# Neural-network predictions for materials that may not exist

Ca2PbF6 (P-3m1), interstitial F; ML-DFT-HSE06 (remark: further charges may be stable); (+1/0) donor level above the valence band 0.6 eV